{"formula": "AlCo5Y5", "sg": "Cmcm", "xc": "ML-r2SCAN", "plasma energy [eV]": 1.79}
{"formula": "La2Dy3Sn2B6Ru11", "sg": "P3m1", "xc": "ML-r2SCAN", "plasma energy [eV]": 2.48}
{"formula": "Ni3CoY2", "sg": "R-3m", "xc": "ML-r2SCAN", "plasma energy [eV]": 3.12}
{"formula": "Be4Cu3Pt", "sg": "Im-3m", "xc": "ML-r2SCAN", "plasma energy [eV]": 7.72}
{"formula": "Pt2Mg3Ge", "sg": "P4/mmm", "xc": "ML-r2SCAN", "plasma energy [eV]": 7.28}
{"formula": "InIrMg2", "sg": "P63/mmc", "xc": "ML-r2SCAN", "plasma energy [eV]": 5.13}
{"formula": "ZnNiMgSc", "sg": "F-43m", "xc": "ML-r2SCAN", "plasma energy [eV]": 5.71}
{"formula": "Pt3AuNb2", "sg": "Cmmm", "xc": "ML-r2SCAN", "plasma energy [eV]": 4.80}
{"formula": "RuBaGe2Si", "sg": "I4mm", "xc": "ML-r2SCAN", "plasma energy [eV]": 4.09}
{"formula": "In6Co5", "sg": "Immm", "xc": "ML-r2SCAN", "plasma energy [eV]": 2.47}
{"formula": "Rh2SnIn4Sr2", "sg": "Immm", "xc": "ML-r2SCAN", "plasma energy [eV]": 3.50}
{"formula": "Pu3Fr4Sb3Se6S6", "sg": "C2/m", "xc": "ML-r2SCAN", "r2SCAN plasma frequency [eV]": 0.42}